Neither calculated nor measured, every value below is a machine-learned model's estimate of what the named method would find. Some random noise has been added.

When anti-rutile-type Ti2N(111) coated with Nb(110), with 3/4 ML of F at the boundary (remark: this method has passed no lab check, and failed one on pairs that react) is treated with estimated r2SCAN+rVV10, the work of separation is about 1.0 J/m².
Next is N substituting for Si at the plane of contact between Hf (hcp) and Si(110) (remark: an idealized interface), where estimated r2SCAN puts the segregation energy (dopant energy at the best interface site minus that inside the semiconductor) at -3.0 eV.
If estimated r2SCAN is used for an interface between NbRh3 and Si(001) containing one Ga atom in place of a host Si atom (remark: an idealized interface), the resulting segregation energy (final minus initial energy as the dopant leaves the semiconductor interior for the best interface site) is about -0.9 eV.
The estimated r2SCAN value of the energy of segregation (dopant at the optimal interface site minus dopant in the semiconductor) for Ga at a site normally held by Ge at the interface between CoSi2 (fluorite type) and Ge(111) (remark: an idealized interface) is 0.0 eV.
